Estimated by a model fitted to DFT

ML-estimated r²SCAN+rVV10 predicts that a SrSnO₃(001)/LaScO₃(001) junction has a separation work of 3.1 J m-2.
ML-estimated r²SCAN+rVV10 predicts that a Nb₄N₅(100)/PdSi(101) junction has a separation work of 1.97 J m-2.
ML-estimated r²SCAN+rVV10 gives a PdHg(101)/Pd(110) junction a separation work of 2.7 J m-2.
ML-estimated r²SCAN+rVV10 gives a BaGeF₆(101̄0)/Rb₂TeCl₆(100) junction a separation work of 0.44 J m-2.
ML-estimated r²SCAN+rVV10 predicts that a BaAg₂(112)/Y₂C(0001) junction has a separation work of 1.58 J m-2.
ML-estimated r²SCAN+rVV10 predicts that a FeNi₃(111)/Mo₅Ge₃(110) junction has a separation work of 3.93 J m-2.
ML-estimated r²SCAN+rVV10 gives a CoPt(101)/ScB₁₂(111) junction a separation work of 4.97 J m-2.
ML-estimated r²SCAN+rVV10 gives a MgCN₂(011̄2)/BeS(110) junction a separation work of 0.38 J m-2.
ML-estimated r²SCAN+rVV10 predicts that a V₃B₄(001)/WP₂(111) junction has a separation work of 4.31 J m-2.
ML-estimated r²SCAN+rVV10 gives a Cu₂SnTe₃(010)/MgPd(100) junction a separation work of 1.71 J m-2.
ML-estimated r²SCAN+rVV10 predicts that Fd-3m HfMo2(100) on Fm-3m CdO(100) (remark: this method failed a lab check: work of separation) has a separation work of 3.42 J m-2.
ML-estimated r²SCAN+rVV10 predicts that a Na₂HgO₂(001)/Sr₂Si(100) junction has a separation work of 0.8 J m-2.
ML-estimated r²SCAN+rVV10 gives a Ta₄AlC₃(0001)/Pd₇Se₂(001) junction a separation work of 4.13 J m-2.
ML-estimated r²SCAN+rVV10 gives a Ta₂C(101̄0)/GdNbO₄(010) junction (remark: this method failed a lab check: work of separation) a separation work of 2.22 J m-2.
ML-estimated r²SCAN+rVV10 gives P-3m1 Ni2In3(01-11) on P63/mmc La(0001) a separation work of 2.37 J m-2.
ML-estimated r²SCAN+rVV10 gives a Ru(101̄0)/YCuS₂(100) junction (remark: this method failed a lab check: work of separation) a separation work of 1.93 J m-2.
ML-estimated r²SCAN+rVV10 gives an Y₂C(101̄4)/La₂Zr₂O₇(110) junction (remark: this method failed a lab check: work of separation) a separation work of 1.42 J m-2.
ML-estimated r²SCAN+rVV10 predicts that a Ta₂AlC(0001)/CaZn₂As₂(0001) junction (remark: this method failed a lab check: work of separation) has a separation work of 2.72 J m-2.
ML-estimated r²SCAN+rVV10 gives an YAg(100)/V₃Sb(100) junction a separation work of 3.22 J m-2.
ML-estimated r²SCAN+rVV10 gives RuAl(110)/SnO(001) (litharge type) (remark: this method failed a lab check: a work of adhesion's change between two substrates) an ideal work of separation (W_sep) of 1.58 J m-2.
ML-estimated r²SCAN+rVV10 predicts that Pmn21 WTe2(001) on P6/mmm SrPd5(11-21) has a separation work of 1.34 J m-2.
ML-estimated r²SCAN+rVV10 gives a SrZn₂P₂(0001)/Ag₃AsSe₃(112̄0) junction a separation work of 0.74 J m-2.
ML-estimated r²SCAN+rVV10 predicts that a tetragonal YSi₂(001)/CaTiO₃(010) junction (remark: this method failed a lab check: work of separation) has a separation work of 1.27 J m-2.
ML-estimated r²SCAN+rVV10 predicts that a Bi(0001)/Ta₂N(0001) junction has a separation work of 1.61 J m-2.